Calculated results with some random noise added

| formula | case | theory | remark | result |
|---|---|---|---|---|
| 3C-SiC | V_Si–C_Si center | approximate DFT-HSE06 | C_Si–v_Si can rearrange into a lower defect; v_Si can rearrange into a lower defect | binding energy (positive if they attract) (between neutral defects) 0.97 eV |
| GaN | Zn_Ga–Li_Ga center | approximate DFT-HSE06 | - | transition level below conduction band (-1/-2) 2.27 eV |